Machine-learning estimates, not calculations

Q: What does ML-predicted HSE06 give for germanium replacing a gallium atom next to an extra, interstitial gallium atom in ZB GaAs (remark: shallow levels aren't counted)?
A: The +2/0 charge-state transition energy above the VBM is 1.16 eV.

Task: estimate the ML-predicted HSE06 result for mobile interstitial Te in the -2 charge state in Al2O3 (corundum).
Answer: migration energy 1.94 eV

Task: estimate the ML-predicted HSE06 result for a complex of the Cl-on-C substitution and a single Cl atom replacing C at nearest-neighbour separation in 4H-SiC [P63mc] (remark: shallow levels aren't counted).
Answer: thermodynamic charge transition level (+2/+1) from the valence band 2.24 eV

Task: estimate the ML-predicted HSE06 result for the nearest-neighbour configuration of Cd at a site normally held by Ga and the Cl_O substitutional defect in β-Ga2O3 (remark: shallow levels aren't counted).
Answer: +1/0 ionization level above the VBM 0.53 eV

Q: What does surrogate HSE give for the complex formed by a substitutional S impurity at the Si site and a substitutional vanadium impurity at the Ge site in zinc-blende Si0.5Ge0.5 (alloy with ordered site occupancy)?
A: The binding energy (positive if they attract) (between neutral defects) is 1.84 eV.

Task: estimate the ML-estimated HSE06 result for Si substituting for Zn directly beside the C-on-O substitution in wurtzite ZnO [P63mc].
Answer: complex binding energy with E_F at mid-gap 0.95 eV

Task: estimate the ML-HSE06 result for Cl on O's site next to interstitial Ni in rhombohedral LaAlO3.
Answer: binding energy of the +2 complex 0.04 eV

Task: estimate the surrogate HSE06 result for one Si atom in place of a host C atom next to the Sn-on-C substitution in diamond.
Answer: binding energy (attraction positive) for Si_C(0) + Sn_C(0) + h⁺ → Si_C–Sn_C(+1) -2 eV

Q: What does ML-estimated HSE06 give for Fe on Hf's site next to In on Hf's site in monoclinic HfO2?
A: The complex binding energy, Fe_Hf(-1) + In_Hf(-1) → Fe_Hf–In_Hf(-2) is -0.15 eV.

Task: estimate the ML-estimated HSE06 result for the S_O substitutional defect and a single Li atom replacing Hf side by side in HfZrO4 [Pc] (an ordered alloy).
Answer: association energy for Li_Hf(-3) + S_O(0) → Li_Hf–S_O(-3) 0.89 eV

Task: estimate the ML-HSE06 result for a complex of C substituting for O and Cu substituting for Si in hafnon, HfSiO4.
Answer: binding energy for E_F pinned at the valence band's top 3.02 eV

Q: What does ML-predicted HSE06 give for Ti replacing an Al atom beside a Sn atom occupying an Al site in wurtzite AlN [P63mc]?
A: The neutral-state association energy is 0.66 eV.

Task: estimate the ML-HSE06 result for the first-neighbour pair formed by Sn on the Zn sublattice and substitutional Sn on the Ga site in InGaZnO4 [P2/m] (an ordered alloy).
Answer: complex binding energy for total charge +2 -0.4 eV

Task: estimate the surrogate HSE06 result for the Sc-on-Al substitution directly beside an extra As atom between lattice sites in zinc-blende AlAs [F-43m].
Answer: binding energy (positive if they attract) (Sc_Al(0) + As_i(+1) → Sc_Al–As_i(+1)) 0.35 eV

Task: estimate the estimated HSE06 result for substitutional B on the Zr sublattice paired with O in place of one Zr atom in monoclinic ZrO2 [P21/c] (remark: shallow levels aren't counted).
Answer: distance of the +3/+2 level below the conduction band 4.73 eV

Task: estimate the surrogate r2SCAN result for the B_Mo–V_Mo complex in Mo [Im-3m] (bcc).
Answer: kinetic barrier to long-range diffusion 1.46 eV